# Predictions of a model fitted to DFT for materials that may not exist

MgHf$_4$TiCo$_5$Sb$_5$Te [#156]
functional: ML-r2SCAN meta-GGA
shear modulus: 69 GPa

Ca$_4$Rh$_3$ [#15]
functional: ML-r2SCAN meta-GGA
shear modulus: 21.7 GPa

La$_{12}$Cu$_8$C$_2$O$_3$ [#156]
functional: ML-r2SCAN meta-GGA
shear modulus: 22.3 GPa

Sr$_3$Y$_3$Fe$_8$Ru$_{16}$Au$_6$ [#99]
functional: ML-r2SCAN meta-GGA
shear modulus: 50 GPa

AcYSbAs [#26]
functional: ML-r2SCAN+rVV10
shear modulus: 38.6 GPa

HfV$_3$O$_{10}$ [#139]
functional: ML-r2SCAN meta-GGA
shear modulus: 48.0 GPa

BaIrTeO$_6$ [#149]
functional: ML-r2SCAN meta-GGA
shear modulus: 38.6 GPa

BeZnRu$_3$O$_8$ [#88]
functional: ML-r2SCAN meta-GGA
shear modulus: 68 GPa

La$_3$CuPdPtSi$_3$ [#174]
functional: ML-r2SCAN meta-GGA
shear modulus: 40.7 GPa

NbAsSe [Immm]
functional: ML-r2SCAN meta-GGA
shear modulus: 73 GPa

HgSiSb [#44]
functional: ML-r2SCAN+rVV10
shear modulus: 18.1 GPa

MoMn$_2$B$_4$ [#71]
functional: ML-r2SCAN meta-GGA
shear modulus: 204 GPa